formula  method  remark  n-type Schottky barrier [eV]
monoclinic V2O5(001) contacted by cubic ZrRu(110)  ML-r2SCAN+rVV10 with HSE06 band edges  this method failed a lab check  0.2
orthorhombic CrSBr(001) contacted by TiSi2(001) [Cmcm]  ML-r2SCAN+rVV10 with HSE06 band edges  this method failed a lab check  0.2
orthorhombic Rb2S3(100) contacted by orthorhombic PdGe(101)  ML-r2SCAN+rVV10 with HSE06 band edges  this method failed a lab check  1.3
Pm-3m HoMg(100) on P21/c La2SiO5(010)  ML-r2SCAN+rVV10 with HSE06 band edges  this method failed a lab check; 4f levels left out  1.2
TiO2(100) [P4_2/mnm] contacted by B2 TiRe(111)  ML-r2SCAN+rVV10 with HSE06 band edges  this method failed a lab check  0.5
Pnma ZrPtGe(101) on Imma SiB3(100)  ML-r2SCAN+rVV10 with HSE06 band edges  this method failed a lab check  0.9
CsCl-type TlCl(110) contacted by hexagonal Hf(10-11), lattice match 3  ML-r2SCAN+rVV10 with HSE06 band edges  this method failed a lab check  0.1
tetragonal Sr2ZnN2(001) contacted by cubic LaTe(100)  ML-r2SCAN+rVV10 with HSE06 band edges  this method failed a lab check  0.3